Output of a DFT surrogate for possibly hypothetical materials (not first-principles results).

Formula & Space group & System & Theory & Remark & Result \\
\hline
monolayer MoS$_{2}$/IrO$_{2}$(110) & - & - & ML-r2SCAN+rVV10 with HSE06 band edges & this method failed a lab check & barrier height Φ$_{Bn}$ 1.25 eV \\
Cu$_{2}$HgRuSe$_{4}$ & R$\bar{3}$m, No. 166 & - & ML-r2SCAN+rVV10 & - & ω$_{p}$ 2.09 eV \\
KSb$_{0.25}$Ta$_{0.75}$O$_{3}$/NaSbO$_{3}$ interface on a (001) Y$_{0.5}$Bi$_{0.5}$ScO$_{3}$ substrate & - & - & an ML model of a dielectric-dependent hybrid + spin-orbit coupling & this method failed a lab check & valence band step from NaSbO$_{3}$ to KTa$_{0.75}$Sb$_{0.25}$O$_{3}$ 0.23 eV \\
Na$_{4}$KF$_{5}$ & I4/m, No. 87 & - & ML-DFT-r2SCAN & - & E$_{f}$ -2.93 eV atom⁻¹ \\
RbAsSiS$_{4}$ & I$\bar{4}$, No. 82 & Ho at the Rb position, in the growth that favours it most & ML-r2SCAN with HSE06 band edges & further charges may be stable & defect formation energy E^f for a mid-gap Fermi level 2.67 eV \\
TaFe$_{2}$S$_{3}$ (2L) & - & - & ML-r2SCAN+rVV10 & this method failed a lab check & work of adhesion (W$_{ad}$) 0.332 J/m2 \\
amorphous germanium-arsenic-selenium (32 at.% Ge, 8 at.% As and 60 at.% Se) & - & - & ML-r2SCAN+rVV10 & a learned potential made the glass & E$_{form}$ -0.16 eV atom⁻¹ \\
Ca$_{3}$MnI$_{8}$ & R$\bar{3}$m, No. 166 & - & ML-r2SCAN+U and HSE06 & - & low-frequency dielectric constant 6.6 \\